Surrogate-model predictions

Within ML-HSE06, a W_Hf substitution next to interstitial Li in polar orthorhombic HfO2 (remark: shallow levels aren't counted) is found to have a E(+2/+1) − E_VBM of 3.34 eV.

A nearest-neighbor pair of antimony replacing an aluminum atom and a carbon atom occupying an aluminum site in alpha-Al2O3 was studied in ML-estimated HSE06 (remark: shallow levels aren't counted), where its transition level above valence band (-1/-3) equals 5.87 eV.